amorphous Mo91P9 oxide by ML-r2SCAN+rVV10 (remark: a learned potential made the glass) => per-atom formation energy -2.24 eV per atom
amorphous B27Co56Fe17 by ML-r2SCAN (remark: a learned potential made the glass) => per-atom formation energy -0.02 eV per atom
amorphous Ga31In48Te21 by ML-r2SCAN+rVV10 (remark: a learned potential made the glass) => per-atom formation energy -0.04 eV per atom
amorphous B9Co85Si6 by ML-r2SCAN (remark: a learned potential made the glass) => per-atom formation energy 0.04 eV per atom
amorphous Sc68Al19Ca13 oxynitride with 34% N by ML-r2SCAN+rVV10 (remark: a learned potential made the glass) => per-atom formation energy -2.89 eV per atom
amorphous Zn0.32In0.31Si0.27Ga0.1O1.475 by ML-r2SCAN+rVV10 (remark: a learned potential made the glass) => per-atom formation energy -2.13 eV per atom
amorphous Hf46Zr23Sc16Ti15 oxide by ML-r2SCAN+rVV10 (remark: a learned potential made the glass) => per-atom formation energy -3.67 eV per atom
amorphous Si44Mg35Al21 oxide by ML-r2SCAN+rVV10 (remark: a learned potential made the glass) => per-atom formation energy -3.03 eV per atom
amorphous Ti0.58Ba0.22Ge0.11Si0.09O1.78 by ML-r2SCAN+rVV10 (remark: a learned potential made the glass) => per-atom formation energy -3.15 eV per atom
amorphous Sb24Ge21Si55 by ML-r2SCAN+rVV10 (remark: a learned potential made the glass) => per-atom formation energy 0.21 eV per atom
amorphous Hf0.48Si0.37Sc0.15O1.925 by ML-r2SCAN+rVV10 (remark: a learned potential made the glass) => per-atom formation energy -3.43 eV per atom
amorphous Si–N–H (82 at.% Si, 9 at.% N and 9 at.% H, 2.337 g/cc) by ML-r2SCAN+rVV10 (remark: a learned potential made the glass) => per-atom formation energy 0.10 eV per atom